The numbers that follow are not calculations or measurements: all are machine-learned estimates of what the specified method would give. Some random noise has been added.

For Be(0001) on MoB2(10-14) (rhombohedral MoB2 structure) with 2.9 atoms/nm² of N trapped beneath the film (remark: this method has passed no lab check, and failed one on pairs that react), ML-r2SCAN+rVV10 gives the relaxed separation energy per unit area as about 2.9 J/m².
Result for La(111) on Al-ended 312 MAX-type Ti3AlC2(0001) with 1.1e15 H atoms per square centimetre trapped beneath the film (remark: not checked against measurements), ML-r2SCAN level, work of separation: about 1.79 J/m².
Next is the W(110)-on-orthorhombic perovskite-type LaScO3(100) interface carrying F at 0.75 monolayer coverage (remark: this method failed a lab check: a work of adhesion's change between two substrates), where ML-r2SCAN+rVV10 puts the interfacial work of separation at 1.7 J/m2.
Modelling the Sn(100)/LiNbO3(11-20) (lithium niobate structure) interface after the addition of S at 2.4 atoms per nm² (remark: this method failed a lab check: a work of adhesion's change between two substrates) with ML-r2SCAN+rVV10, one finds that the relaxed interfacial work of separation is 0.4 J/m².
Property: relaxed work of separation; system: lithium niobate-type LiTaO3(10-10) coated with Ru(0001), with O at a dose of 7.1e14 cm^-2 at the boundary (remark: this method failed a lab check: a work of adhesion's change between two substrates); ML-r2SCAN+rVV10 value: 0.67 J/m².
Estimated relaxed work of separation for Pt(111) on Ga-ended 211 MAX-type Ti2GaC(0001) with 10.6 F atoms per square nanometre where the two meet (remark: this method has passed no lab check, and failed one on pairs that react) (ML-r2SCAN+rVV10): 2.03 J/m².
With the ML-r2SCAN functional, the impurity-modified work of separation for Pt(001) on RuO2(101) (rutile structure) with 5.5e14 atoms/cm² of O between them (remark: not checked against measurements) works out to 1.3 J/m2.
Method: ML-r2SCAN; property: separation energy per unit area (after relaxation, impurity kept on the side that minimizes the energy); structure: the interface between K(110) and TaN-ended TaN(10-11) (tungsten carbide structure) containing F impurities at 4.9e14 cm⁻² (remark: not checked against measurements); value: about 0.86 J/m2.
The table lists the ML-r2SCAN work of separation for baddeleyite-type HfO2(-111) covered first with P at 1/2 monolayer coverage and then with W(110) (remark: not checked against measurements) as about 0.4 J/m².
Evaluating the work of separation for a layer of Pt(001) on a substrate of Li-ended LiAlO2(101) (γ-LiAlO2 structure) with P at 5.6 atoms per nm² sandwiched between them (remark: not checked against measurements) with ML-r2SCAN gives 0.6 J/m2.
Method: ML-r2SCAN+rVV10; property: relaxed adhesion energy (work per area to split the interface, minimized over which surface keeps the impurity); structure: the interface between Au(111) and rock salt-type SrO(001) containing B at 8.3 atoms per nm² (remark: this method failed a lab check: a work of adhesion's change between two substrates); value: 1.93 J/m2.
ML-r2SCAN puts the work of separation for a layer of Mo(110) on a substrate of Co2Si-type Ni2Si(100) with 9.0 Cl atoms per square nanometre sandwiched between them (remark: not checked against measurements) at 0.52 J/m2.
ML-r2SCAN+rVV10 predicts the film-substrate work of separation (including relaxation, with the impurity remaining on the surface where it is more stable) for a film of Nb(110) on BaF2(110) (fluorite structure) with 4.5e14 H atoms per square centimetre at the interface (remark: this method failed a lab check: a work of adhesion's change between two substrates) to be about 0.56 J/m2.
System: the Ni(111)/LaInO3(100) (orthorhombic perovskite structure) interface with Zr at a coverage of 1/3 ML (remark: this method failed a lab check: a work of adhesion's change between two substrates); functional: ML-r2SCAN+rVV10; relaxed separation work: 2.6 J/m².
The entry for Cr(110)/Ni2Si(100) (Co2Si structure) with 8.7e14 N atoms per square centimetre between film and substrate (remark: this method has passed no lab check, and failed one on pairs that react) records the ML-r2SCAN+rVV10 relaxed interfacial work of separation as 2.3 J/m².
Property: relaxed work of adhesion; system: Pt(001) deposited over 4.7 atoms/nm² of C on rutile-type IrO2(100) (remark: not checked against measurements); ML-r2SCAN value: 1.6 J/m².
For the relaxed separation work of the TiN(001)-on-LiTaO3(11-20) (lithium niobate structure) interface carrying N at 3.7 atoms per nm² (remark: this method failed a lab check: a work of adhesion's change between two substrates), ML-r2SCAN+rVV10 yields 2.6 J/m².
